Machine-learning estimates for real and hypothetical materials

Q: What does ML-DFT-r2SCAN give for NiSc on SiO2 (remark: a learned potential made the glass; this method failed a lab check)?
A: The EWF is 3.36 eV.

Task: estimate the ML-HSE06, on the structure from r2SCAN+rVV10 result for KSbTe2 [C2/c].
Answer: high-frequency dielectric constant (HSE06) 8.7

Q: What does ML-DFT-r2SCAN give for Te10Mn13C18 [#217]?
A: The bulk elastic modulus is 47.5 GPa.

Task: estimate the ML-r2SCAN, quasi-harmonic to first order result for intermetallic Sr2Au6InGa [#12].
Answer: average linear CTE at 300 K (r2SCAN) 16.2 ppm/K

Task: estimate the ML-r2SCAN+U result for Ni2P2O7 [#12].
Answer: conduction-band effective mass 8.8 m_0

Q: What does ML-r2SCAN+rVV10 give for a dilute La impurity in Bi [#166]?
A: The ΔH_sol (elemental solute reference) is -1.31 eV.

Task: estimate the ML-DFT-HSE06 result for Rb4U3O16P2 [#72].
Answer: estimated Eg 3.99 eV

Q: What does ML-DFT-r2SCAN give for FePSbTe [P1]?
A: The estimated Eg is 0.00 eV.